Estimates, from a fitted model

Columns: ML-estimated phonon thermal conductivity [W/(m K)]; ML-estimated total thermal conductivity [W/(cm K)]; ML-estimated atomic volume [Å³/atom]
GaCoCu | 4.3 0.240 12.18
NiGeTe | 4.7 0.091 18.67
Cu0.01Bi2Te2.36Se0.64 | 0.8 0.0100 32.6
ScGdBi | 3.3 0.054 27.2
BiCrO | 3.5 0.055 17.36
La₂Mn₃Si₃ | 5.8 0.0350 19.30
BiSnTe₃ | 0.58 0.0062 33.2
KSe (dipotassium diselenide) | 0.75 0.0110 35.3